# Predictions of a model fitted to DFT for materials that may not exist (not simulated directly)

## tetragonal TmBi₂O₄I (space group P4/mmm, #123), antisite I on the O sublattice (I_O), at the chemical potential limit most favorable to the defect
ML-r2SCAN with HSE06 band edges results
remark: further charges may be stable
defect formation energy at mid-gap: 4.60 eV

## tetragonal BaHfN₂ (space group I4̄2d, #122), substitutional Co impurity at the Ba site (Co_Ba), at the chemical potential limit most favorable to the defect
ML-r2SCAN with HSE06 band edges results
remark: further charges may be stable
defect formation energy at mid-gap: 2.80 eV

## orthorhombic BaLaAgTe₃ (space group Cmcm, #63), substitutional Eu impurity at the Ba site (Eu_Ba), at the chemical potential limit most favorable to the defect
ML-r2SCAN+rVV10 with HSE06 band edges results
remark: further charges may be stable
defect formation energy at mid-gap: 0.13 eV

## rhombohedral Lu₆Ga₄W₃O₂₄ (space group R3m, #160), O self-interstitial (Oᵢ), at the chemical potential limit most favorable to the defect
ML-r2SCAN with HSE06 band edges results
remark: further charges may be stable
defect formation energy at mid-gap: 2.53 eV

## monoclinic As₂Se₂S (space group C2/m, #12), substitutional N impurity at the Se site (N_Se), at the chemical potential limit most favorable to the defect
ML-r2SCAN+rVV10 with HSE06 band edges results
remark: further charges may be stable
defect formation energy at mid-gap: 2.24 eV

## tetragonal DyPS₄ (space group I4₁/acd, #142), substitutional Gd impurity at the Dy site (Gd_Dy), at the chemical potential limit most favorable to the defect
ML-r2SCAN with HSE06 band edges results
remark: further charges may be stable
defect formation energy at mid-gap: -0.20 eV

## cubic Li₂YScC₂ (space group F4̄3m, #216), substitutional Rh impurity at the C site (Rh_C)
an ML model of the study of a defect (r2SCAN, against HSE06's band edges) results
remark: further charges may be stable
defect formation enthalpy at mid-gap E_F under the growth conditions most favourable to the defect: 1.86 eV

## BaAgSbSeS2 (space group P3), interstitial Mn
an ML model of the study of a defect (r2SCAN+rVV10, against HSE06's band edges) results
remark: further charges may be stable
defect formation enthalpy at mid-gap E_F under the growth conditions most favourable to the defect: 1.80 eV

## orthorhombic Rb₆Sn₂S₇ (space group P2₁2₁2₁, #19), interstitial H atom (Hᵢ)
an ML model of the study of a defect (r2SCAN+rVV10, against HSE06's band edges) results
remark: further charges may be stable
defect formation enthalpy at mid-gap E_F under the growth conditions most favourable to the defect: 1.11 eV

## monoclinic Ba₂DyNbO₆ (space group P2₁/c, #14), antisite Dy on the Nb sublattice (Dy_Nb), at the chemical potential limit most favorable to the defect
ML-r2SCAN with HSE06 band edges results
remark: further charges may be stable
defect formation energy at mid-gap: -0.14 eV

## trigonal AsTeAt (space group P3m1, #156), Te monovacancy (V_Te), at the chemical potential limit most favorable to the defect
ML-r2SCAN+rVV10 with HSE06 band edges results
remark: further charges may be stable
defect formation energy at mid-gap: 1.34 eV

## LaLuO3 (space group Pnma), interstitial H, in the growth that favours it most
ML-r2SCAN with HSE06 band edges results
remark: further charges may be stable
defect formation energy at mid-gap: 1.36 eV